Estimated by a model fitted to DFT

Ca(111)/rutile-structured GeO2(110) interface; estimated r²SCAN+rVV10 (remark: this method failed a lab check: a work of adhesion's change between two substrates); separation work: 2.68 J m⁻²
P63/mmc Ti2InN(0001) on Pm-3m KTaO3(110); estimated r²SCAN+rVV10 (remark: this method failed a lab check: work of separation); ideal work of separation (W_sep): 2.43 J m⁻²
R-3m AgInO2(01-12) on P21/c ZrO2(11-1); estimated r²SCAN+rVV10; ideal work of separation (W_sep): 1.52 J m⁻²
P63/mmc Sr(10-11) on Pm-3m LaMg(110); estimated r²SCAN+rVV10; ideal work of separation (W_sep): 1.04 J m⁻²
cubic Ir(111) grown on cubic K2PdCl6(111); estimated r²SCAN+rVV10 (remark: this method failed a lab check: work of separation); ideal work of separation (W_sep): 1.15 J m⁻²
bcc Cs(100) grown on orthorhombic Zn2SnO4(001) [spinel (100)]; estimated r²SCAN+rVV10 (remark: this method failed a lab check: work of separation); ideal work of separation (W_sep): 0.93 J m⁻²
Re(0001) on Sr-ended SrVO3(001) (cubic perovskite structure); estimated r²SCAN+rVV10 (remark: this method has passed no lab check, and failed one on pairs that react); separation work: 1.18 J m⁻²
orthorhombic PtSi(101) grown on tetragonal Mn2Au(001); estimated r²SCAN+rVV10; ideal work of separation (W_sep): 3.24 J m⁻²
orthorhombic MgTe2O5(110) grown on tetragonal Zr3GeO8(101); estimated r²SCAN+rVV10; ideal work of separation (W_sep): 1.01 J m⁻²
bct In(101) grown on cubic ScB12(111); estimated r²SCAN+rVV10; ideal work of separation (W_sep): 2.07 J m⁻²
rutile-type CoF2(101) grown on cubic GaN(111)B; estimated r²SCAN+rVV10; ideal work of separation (W_sep): 1.71 J m⁻²
orthorhombic MoGe2(001) grown on monoclinic Cu2GeSe3(010); estimated r²SCAN+rVV10 (remark: this method failed a lab check: work of separation); ideal work of separation (W_sep): 1.94 J m⁻²
monoclinic Nb2O5(100) grown on 4H SiC(11-20); estimated r²SCAN+rVV10; ideal work of separation (W_sep): 2.48 J m⁻²
P4/mmm NbIr(110) on I-42d CuInS2(110); estimated r²SCAN+rVV10 (remark: this method failed a lab check: work of separation); ideal work of separation (W_sep): 2.39 J m⁻²
Sr(001)/Nb-terminated NbB2(0001) interface; estimated r²SCAN+rVV10 (remark: this method has passed no lab check, and failed one on pairs that react); separation work: 1.72 J m⁻²
tetragonal Nb5Si3(110) grown on cubic HfO2(110); estimated r²SCAN+rVV10 (remark: this method failed a lab check: work of separation); ideal work of separation (W_sep): 2.13 J m⁻²